amorphous Ta34Se66 (at.%)
functional: ML-r2SCAN+rVV10
remark: a learned potential made the glass
density: 7.69 g/cm³

amorphous Fe83Ga11P6 (at.%)
functional: ML-r²SCAN
remark: a learned potential made the glass
density: 7.50 g/cm³

amorphous SiO2–P2O5–Y2O3 (93.6 mol% SiO2, 3.2 mol% P2O5, 3.2 mol% Y2O3)
functional: ML-r2SCAN+rVV10
remark: a learned potential made the glass
density: 2.40 g/cm³

amorphous Ta2O5–ZrO2–Bi2O3 (56.6 mol% Ta2O5, 36.1 mol% ZrO2, 7.4 mol% Bi2O3)
functional: ML-r2SCAN+rVV10
remark: a learned potential made the glass
density: 7.37 g/cm³

amorphous Ge41Te15Se44 (at.%)
functional: ML-r2SCAN+rVV10
remark: a learned potential made the glass
density: 4.74 g/cm³

amorphous Si88Fe6Hf6 oxynitride with 20% N
functional: ML-r2SCAN+rVV10
remark: a learned potential made the glass
density: 2.93 g/cm³

amorphous Ni46Fe35P19 (at.%)
functional: ML-r²SCAN
remark: a learned potential made the glass
density: 7.71 g/cm³

amorphous Zn66Ni34 oxide
functional: ML-r2SCAN+rVV10
remark: a learned potential made the glass
density: 5.55 g/cm³

amorphous ZrO2–HfO2–Ta2O5 (51.1 mol% ZrO2, 37.8 mol% HfO2, 11.1 mol% Ta2O5)
functional: ML-r2SCAN+rVV10
remark: a learned potential made the glass
density: 7.40 g/cm³

amorphous Al2O3–TiO2 (65.3 mol% Al2O3, 34.7 mol% TiO2)
functional: ML-r2SCAN+rVV10
remark: a learned potential made the glass
density: 3.37 g/cm³

amorphous Si49Sr26Zr25 oxide
functional: ML-r2SCAN+rVV10
remark: a learned potential made the glass
density: 3.69 g/cm³

amorphous In50Sn37Cr13 oxide
functional: ML-r2SCAN+rVV10
remark: a learned potential made the glass
density: 6.49 g/cm³

amorphous Ti59B35Cr6 oxide
functional: ML-r2SCAN+rVV10
remark: a learned potential made the glass
density: 3.33 g/cm³

amorphous Ni54Co36Nb10 (at.%)
functional: ML-r²SCAN
remark: a learned potential made the glass
density: 9.00 g/cm³

amorphous Al2O3–P2O5–GeO2 (42.7 mol% Al2O3, 28.2 mol% P2O5, 29.1 mol% GeO2)
functional: ML-r2SCAN+rVV10
remark: a learned potential made the glass
density: 2.95 g/cm³

amorphous TeO2–ZnO–Al2O3 (67.7 mol% TeO2, 26.5 mol% ZnO, 5.8 mol% Al2O3)
functional: ML-r2SCAN+rVV10
remark: a learned potential made the glass
density: 5.31 g/cm³

amorphous Na7Sb43S50 (at.%)
functional: ML-r2SCAN+rVV10
remark: a learned potential made the glass
density: 4.28 g/cm³

amorphous In2Sb19Te79 (at.%)
functional: ML-r2SCAN+rVV10
remark: a learned potential made the glass
density: 5.87 g/cm³

amorphous HfO2–Al2O3–ZrO2 (73.2 mol% HfO2, 9.3 mol% Al2O3, 17.5 mol% ZrO2)
functional: ML-r2SCAN+rVV10
remark: a learned potential made the glass
density: 8.03 g/cm³

amorphous As35Te8Se22S35 (at.%)
functional: ML-r2SCAN+rVV10
remark: a learned potential made the glass
density: 3.83 g/cm³

amorphous Si40Al30Fe17La13 oxide
functional: ML-r2SCAN+rVV10
remark: a learned potential made the glass
density: 3.51 g/cm³

amorphous Ag22Si39Te39 (at.%)
functional: ML-r2SCAN+rVV10
remark: a learned potential made the glass
density: 5.40 g/cm³

amorphous W68Pd19Co13 (at.%)
functional: ML-r²SCAN
remark: a learned potential made the glass
density: 16.33 g/cm³

amorphous HfO2–P2O5–La2O3–Ta2O5 (63 mol% HfO2, 16.4 mol% P2O5, 15.8 mol% La2O3, 4.8 mol% Ta2O5)
functional: ML-r2SCAN+rVV10
remark: a learned potential made the glass
density: 6.72 g/cm³